Output of a DFT surrogate (not first-principles results):

We ran ML-r2SCAN on RbB2Pb7Cl2F19 (C2) and found that its estimated gap slope with log volume is 0.65 eV. We ran ML-r2SCAN+rVV10 on monoclinic Ca<sub>3</sub>Sn<sub>2</sub>As<sub>4</sub> (C2/c, no. 15) and found that its estimated gap slope with log volume is 2.34 eV. We ran ML-r2SCAN+rVV10 on SrMgSb (C2/m) and found that its estimated gap slope with log volume is 0.78 eV. When SrAg2(CO3)2 (P63) is calculated with ML-r2SCAN+rVV10, the estimated gap slope with log volume is -1.39 eV. When trigonal Nb<sub>2</sub>AlGaTeO<sub>11</sub> (P-31c, no. 163) is calculated with ML-r2SCAN, the estimated gap slope with log volume is -4.23 eV. We ran ML-r2SCAN on NiPtF6 (P-1) and found that its estimated gap slope with log volume is -1.03 eV. We ran ML-r2SCAN on orthorhombic CdAsF<sub>5</sub> (Pbcm, no. 57) and found that its estimated gap slope with log volume is -1.08 eV. When CdGa4As4S (Cm) is calculated with ML-r2SCAN+rVV10, the estimated gap slope with log volume is -6.58 eV. We ran ML-r2SCAN on triclinic Ca<sub>2</sub>YbH<sub>3</sub>ICl<sub>2</sub> (P1, no. 1) and found that its estimated gap slope with log volume is 0.99 eV. We ran ML-r2SCAN+U on triclinic Co<sub>9</sub>Ti<sub>3</sub>Si<sub>16</sub>B<sub>2</sub>O<sub>50</sub> (P-1, no. 2) and found that its estimated gap slope with log volume is 1.43 eV. We ran ML-r2SCAN on Cu2CdO4 (P31) and found that its estimated gap slope with log volume is 0.22 eV. We ran ML-r2SCAN+U on rhombohedral BaTiMnMoO<sub>8</sub> (R-3, no. 148) and found that its estimated gap slope with log volume is -1.07 eV. When hexagonal La<sub>4</sub>Zn<sub>3</sub>Cu<sub>2</sub>SiO<sub>12</sub> (P6<sub>3</sub>/mmc, no. 194) is calculated with ML-r2SCAN, the estimated gap slope with log volume is -1.88 eV. We ran ML-r2SCAN+rVV10 on Cu3TaSe2S2 (Pmn21) and found that its estimated gap slope with log volume is 1.04 eV. We ran ML-r2SCAN on trigonal LiBe<sub>2</sub>NOF<sub>6</sub> (P3<sub>1</sub>21, no. 152) and found that its estimated gap slope with log volume is -0.47 eV. When Ba2TiMnS6 (R-3m) is calculated with ML-r2SCAN, the estimated gap slope with log volume is 0.14 eV. When tetragonal Na<sub>4</sub>Ca<sub>2</sub>H<sub>18</sub>PtRh<sub>2</sub> (I-42d, no. 122) is calculated with ML-r2SCAN, the estimated gap slope with log volume is 0.35 eV. When monoclinic C<sub>4</sub>H<sub>3</sub>NaN<sub>2</sub>O (P2<sub>1</sub>/c, no. 14) is calculated with ML-r2SCAN+rVV10, the estimated gap slope with log volume is 1.21 eV. We ran ML-r2SCAN on Dion–Jacobson CsNdTa<sub>2</sub>O<sub>7</sub> (P4/mmm, no. 123) (remark: 4f levels left out) and found that its estimated gap slope with log volume is -0.56 eV. When trigonal LaHf<sub>3</sub>FeN<sub>7</sub> (P3<sub>2</sub>, no. 145) is calculated with ML-r2SCAN, the estimated gap slope with log volume is 0.21 eV. When trigonal Sr<sub>2</sub>BaAs<sub>2</sub> (P-3m1, no. 164) is calculated with ML-r2SCAN+rVV10, the estimated gap slope with log volume is 1.20 eV. We ran ML-r2SCAN+rVV10 on triclinic Sm<sub>5</sub>H<sub>5</sub>CoBr<sub>5</sub>O<sub>3</sub> (P-1, no. 2) (remark: 4f levels left out) and found that its estimated gap slope with log volume is 0.87 eV. When triclinic K<sub>6</sub>MgSi<sub>2</sub>O<sub>8</sub> (P-1, no. 2) is calculated with ML-r2SCAN, the estimated gap slope with log volume is -5.37 eV. When cubic Rb<sub>3</sub>BiSe<sub>3</sub> (P2<sub>1</sub>3, no. 198) is calculated with ML-r2SCAN+rVV10, the estimated gap slope with log volume is 0.06 eV. We ran ML-r2SCAN on monoclinic ScTa<sub>3</sub>N<sub>6</sub> (P2<sub>1</sub>/m, no. 11) and found that its estimated gap slope with log volume is 0.89 eV. We ran ML-r2SCAN on monoclinic SrScO<sub>3</sub> (C2/m, no. 12) and found that its estimated gap slope with log volume is -1.14 eV. We ran ML-r2SCAN+rVV10 on monoclinic Cu(CH<sub>3</sub>)<sub>2</sub>Cl (C2/c, no. 15) and found that its estimated gap slope with log volume is 0.28 eV. When tetragonal Ti<sub>3</sub>CrFe<sub>9</sub>NiGeO<sub>23</sub> (I-4, no. 82) is calculated with ML-r2SCAN+U, the estimated gap slope with log volume is 1.79 eV. When orthorhombic RbY<sub>2</sub>Cu<sub>3</sub>S<sub>5</sub> (Cmcm, no. 63) is calculated with ML-r2SCAN, the estimated gap slope with log volume is 1.54 eV. We ran ML-r2SCAN on 1:2 ordered perovskite Ba<sub>3</sub>NiNb<sub>2</sub>O<sub>9</sub> and found that its estimated gap slope with log volume is 1.80 eV. We ran ML-r2SCAN+U+rVV10 on trigonal Be(OH)<sub>2</sub> (P-3m1, no. 164) and found that its estimated gap slope with log volume is -5.35 eV.